Estimates for ideal, clean interfaces

| Formula | Functional | Remark | Work of separation [J/m²] |
|---|---|---|---|
| P3121 GeO2(10-10) on P3121 GaPO4(10-10) | surrogate r2SCAN+rVV10 | - | 1.98 |
| FeB-type ZrGe(110) deposited on rhombohedral KErTe2(10-14) | surrogate r2SCAN+rVV10 | this method failed a lab check: work of separation | 0.85 |
| tetragonal AlGaAs2(112) [zincblende (110)] deposited on cubic AlP(100) | surrogate r2SCAN+rVV10 | - | 1.49 |
| cubic BeSe(100) deposited on pyroxene-type BiGaO3(100) | surrogate r2SCAN+rVV10 | - | 1.58 |
| fcc Co(110) deposited on hexagonal Cr2AlC(10-10) | surrogate r2SCAN+rVV10 | - | 2.61 |
| fcc Pt(111) deposited on hexagonal Pt2Ge(10-10) | surrogate r2SCAN+rVV10 | - | 3.4 |
| cubic TaC(100) deposited on tetragonal TaO2(110) | surrogate r2SCAN+rVV10 | - | 1.13 |
| half-Heusler NbFeSb(100) deposited on tetragonal AgGaS2(101) | surrogate r2SCAN+rVV10 | - | 1.85 |
| Fm-3m ThN(100) on Pm-3m FeCo(110) | surrogate r2SCAN+rVV10 | - | 2.7 |
| P42/mnm Ti2N(110) on P21/c MoO2(10-1) | surrogate r2SCAN+rVV10 | - | 3.58 |
| chalcopyrite CuBS2(101) deposited on cubic TlBr(100) | surrogate r2SCAN+rVV10 | - | 0.41 |
| tetragonal Ni2B(110) deposited on tetragonal Zr2Ni(211) | surrogate r2SCAN+rVV10 | - | 4.84 |
| Fddd TiGe2(010) on P-3m1 CaCd2P2(0001) | surrogate r2SCAN+rVV10 | this method failed a lab check: work of separation | 0.93 |
| Zn(0001)–rock salt-type NbC(110) interface | surrogate r2SCAN+rVV10 | this method has passed no lab check, and failed one on pairs that react | 2.6 |
| orthorhombic Ag2SeO4(011) deposited on orthorhombic LaYO3(001) | surrogate r2SCAN+rVV10 | - | 1.52 |
| rhombohedral As(0001) deposited on trigonal SnSe2(0001) | surrogate r2SCAN+rVV10 | this method failed a lab check: work of separation | 0.39 |
| Hf(0001)–Y-terminated aluminium diboride-type YB2(0001) interface | surrogate r2SCAN+rVV10 | this method has passed no lab check, and failed one on pairs that react | 2.59 |
| monoclinic YNbO4(010) deposited on cubic GaP(110) | surrogate r2SCAN+rVV10 | - | 0.54 |
| hexagonal MoS2(0001) deposited on trigonal Ag2BaS2(0001) | surrogate r2SCAN+rVV10 | - | 0.48 |
| rhombohedral Bi3Se4(0001) deposited on monoclinic Cu2SiS3(010) | surrogate r2SCAN+rVV10 | this method failed a lab check: work of separation | 0.27 |
| tetragonal SrHCl(001) deposited on tetragonal InGaAs2(100) [zincblende (110)] | surrogate r2SCAN+rVV10 | - | 0.34 |
| Pb(001) on MoC(10−10) (tungsten carbide structure) | surrogate r2SCAN+rVV10 | this method has passed no lab check, and failed one on pairs that react | 1.47 |
| P42/mnm CoGa3(111) on Cmcm YSi(010) | surrogate r2SCAN+rVV10 | - | 2.23 |
| Ta(110)–SiC(10−10) (4H type) interface | surrogate r2SCAN+rVV10 | this method failed its lab check | 3.87 |
| Pt3Sn(111) on HfSi2(111) (C49 structure) | surrogate r2SCAN+rVV10 | this method has passed no lab check, and failed one on pairs that react | 3.23 |
| V(110)–CrB-type TaB(101) interface | surrogate r2SCAN+rVV10 | this method has passed no lab check, and failed one on pairs that react | 4.74 |
| rhombohedral LaCuO2(11-20) deposited on trigonal BaMg2P2(0001) | surrogate r2SCAN+rVV10 | - | 0.93 |
| cubic Ni3Ge(110) deposited on cubic Li2S(111) | surrogate r2SCAN+rVV10 | this method failed a lab check: work of separation | 1.78 |
| hexagonal Sr(10-11) deposited on hexagonal AlB2(0001) | surrogate r2SCAN+rVV10 | - | 2.47 |
| Pm-3m SrHg(110) on P4/mbm Nb3B2(110) | surrogate r2SCAN+rVV10 | - | 2.29 |
| P63/mcm Zr5Al3C(10-11) on R-3m RbSmSe2(10-14) | surrogate r2SCAN+rVV10 | this method failed a lab check: work of separation | 1.48 |
| β′-TaRu(110) deposited on cubic TaIr3(111) | surrogate r2SCAN+rVV10 | - | 5.56 |